Li4BiSc3S8 (space group R-3m), (10-17) surface | ML-r2SCAN+rVV10 | ionisation energy 5.46 eV
Zn₂CaF₆ (space group P4₂/mnm), (110) surface | ML-r2SCAN meta-GGA | ionisation energy 8.23 eV
Ga₂Mo₂O₉ (space group C2), (001) surface | ML-r2SCAN meta-GGA | ionisation energy 8.50 eV
RaY2NiO5 (space group Immm), (010) surface | ML-r2SCAN meta-GGA | ionisation energy 5.03 eV